Estimates from a network trained on simulations for real and hypothetical materials:

ML-r2SCAN+rVV10 with HSE06 band edges run on I4/mmm SnF4(001) on Pnma SnS(100) finished: valence band offset Ev(SnF₄) − Ev(SnS) = -5.44 eV
ML-r2SCAN+rVV10 with HSE06 band edges run on Ia-3 Gd₂O₃(110)/Ia-3 Lu₂O₃(110) (remark: 4f levels left out) finished: valence band offset Ev(Gd₂O₃) − Ev(Lu₂O₃) = -0.11 eV
ML-r2SCAN+rVV10 with HSE06 band edges run on Pbam Bi₂Al₄O₉(010)/P6₃/mmc K₃Sb(0001) finished: valence band offset Ev(Bi₂Al₄O₉) − Ev(K₃Sb) = -2.94 eV
ML-r2SCAN+rVV10 with HSE06 band edges run on I-42d ZnSnP2(110) on F-43m TiNiSn(110), fit 2 finished: valence band offset Ev(ZnSnP₂) − Ev(TiNiSn) = -0.37 eV
ML-r2SCAN+rVV10 with HSE06 band edges run on R-3m RbLuSe₂(10-14)/R-3m B₆O(01-12) finished: valence band offset Ev(RbLuSe₂) − Ev(B₆O) = -0.16 eV
ML-r2SCAN+rVV10 with HSE06 band edges run on Fm-3m CaTe(100)/R-3m SrCN₂(01-12) finished: valence band offset Ev(CaTe) − Ev(SrCN₂) = 1.66 eV
ML-r2SCAN+rVV10 with HSE06 band edges run on I-4 Cu₂ZnSnSe₄(001)/P4mm BaTiO₃(100) finished: valence band offset Ev(Cu₂ZnSnSe₄) − Ev(BaTiO₃) = 2.07 eV
ML-r2SCAN+rVV10 with HSE06 band edges run on P6₃/mmc AgCoO₂(10-10)/P4/nmm SrHBr(001) finished: valence band offset Ev(AgCoO₂) − Ev(SrHBr) = 0.42 eV